A fitted model's guesses for real and hypothetical materials:

Compound & Symmetry & System & Method & Remark & Result \\
\hline
trigonal Y$_2$InTe$_4$ & P3m1 & - & ML-vdW-DF-cx & - & predicted band gap 0.00 eV \\
tetragonal Lu$_2$Zr$_4$Ga$_3$N$_3$ & P4/mmm & - & ML-r2SCAN & - & shear modulus 86 GPa \\
cubic Cd$_3$ZnSe$_4$ & P$\bar{4}$3m & Tm$_{Cd}$ center, growth conditions most conducive to defect formation & ML-r2SCAN+rVV10 with HSE06 band edges & further charges may be stable & formation energy with Fermi level in mid gap 0.51 eV \\
double perovskite Sr2ZnIrO6 & P21/c, No. 14 & - & ML-r2SCAN and HSE06 & - & static dielectric constant 21.1 \\
triclinic C$_{10}$H$_9$Br$_2$NO$_3$ & P$\bar{1}$ & - & ML-r2SCAN+rVV10 & - & predicted band gap 2.75 eV \\
rhombohedral NaNpSe$_2$ & R$\bar{3}$m & Na$_{i}$ center & an ML model of the study of a defect (r2SCAN+rVV10, against HSE06's band edges) & further charges may be stable & defect's formation energy in mid-gap, under the growth that favours it 0.63 eV \\
Pnnm FeP$_2$(010)/Fm$\bar{3}$m Ar(100) & - & - & ML-r2SCAN+rVV10 with HSE06 band edges & - & valence offset (film less substrate) 4.78 eV \\
rhombohedral AgBiOSe & R3m & - & ML-r2SCAN+rVV10 & - & formation energy -0.63 eV/atom \\